Properties predicted by machine learning for materials that may not exist (not first-principles results)

- monoclinic KY(CO3)2 (C2/c): ML-r2SCAN r2SCAN band gap before spin-orbit correction 4.87 eV
- orthorhombic Li2ZnGe2S6 (Fdd2): ML-r2SCAN+rVV10 and r2SCAN maximum thickness-mode electromechanical coupling coefficient k_t² 1.61 %